Estimates for ideal, clean interfaces

| Formula | Theory | Remark | Work of separation [J/m²] |
|---|---|---|---|
| P4/mmm FePt(001)/I4mm Pb2ZrTiO6(110) [perovskite (100)] interface | estimated r²SCAN+rVV10 | this method failed a lab check: work of separation | 1.7 |
| P-6m2 MoC(10-10)/R-3m RbHoS2(11-20) interface | estimated r²SCAN+rVV10 | this method failed a lab check: work of separation | 0.9 |
| Pm-3n Nb3Pt(111)/P6_3/mmc MoTe2(0001) interface | estimated r²SCAN+rVV10 | this method failed a lab check: work of separation | 1.5 |
| Fm-3m ThSe(100) on Fm-3m Yb(100) | estimated r²SCAN+rVV10 | - | 1 |
| Pm-3m HoTl(110)/Cmcm TiSi2(010) interface | estimated r²SCAN+rVV10 | - | 2.7 |
| P4/nmm BaHI(001)/Pnma GeSe(100) interface | estimated r²SCAN+rVV10 | - | 0.2 |
| Pm-3n V3Ge(111) on Pm-3m ScPd3(111) | estimated r²SCAN+rVV10 | - | 3.5 |
| Pnnm RuSb2(101)/P4_2/mnm MgTa2O6(100) interface | estimated r²SCAN+rVV10 | - | 0.6 |
| Pnma NiSi(111)/Fm-3m HoTe(100) interface | estimated r²SCAN+rVV10 | - | 2 |
| Fm-3m YB12(111)/Pnnm NiSb2(010) interface | estimated r²SCAN+rVV10 | - | 1.7 |
| I-4 Zr3Te(101)/Pnnm RuSb2(010) interface | estimated r²SCAN+rVV10 | this method failed a lab check: work of separation | 2.5 |
| R-3m YOF(01-12) on R-3m Th3N4(0001) | estimated r²SCAN+rVV10 | - | 2 |
| P-42_1c Pd4S(100)/Pm-3n Nb3Te(111) interface | estimated r²SCAN+rVV10 | - | 4.2 |
| P2_12_12 Pd7Se4(010)/I4/mmm NbGa3(001) interface | estimated r²SCAN+rVV10 | - | 2.5 |
| Pnma MoO3(100)/Fd-3m La2Sn2O7(100) interface | estimated r²SCAN+rVV10 | - | 0.8 |
| Fm-3m PbSe(100)/Fd-3m C(111) interface | estimated r²SCAN+rVV10 | - | 2.3 |
| I4/mcm Hf2Si(101) on Fm-3m NaBr(100) | estimated r²SCAN+rVV10 | this method failed a lab check: work of separation | 0.7 |
| F-43m AlSb(111)A/R-3m Cs2O(0001) interface | estimated r²SCAN+rVV10 | - | 0.3 |
| R-3c TeO3(0001) on F-43m BAs(110) | estimated r²SCAN+rVV10 | - | 3.3 |
| I4_1md TaAs(101)/Pm-3m LaMg(100) interface | estimated r²SCAN+rVV10 | - | 2.8 |
| Fm-3m La(100) on Cmc21 K2Se3(010) | estimated r²SCAN+rVV10 | this method failed a lab check: work of separation | 3 |
| P6_3/mmc AuSn(10-11)/Fm-3m ScN(100) interface | estimated r²SCAN+rVV10 | this method failed a lab check: work of separation | 1.1 |
| Fm-3m NbC(100)/P4_2/mnm GeO2(100) interface | estimated r²SCAN+rVV10 | this method failed a lab check: work of separation | 1.3 |
| Pm-3m TbMg(111)/P4_2/mnm TiO2(101) interface | estimated r²SCAN+rVV10 | this method failed a lab check: work of separation | 3 |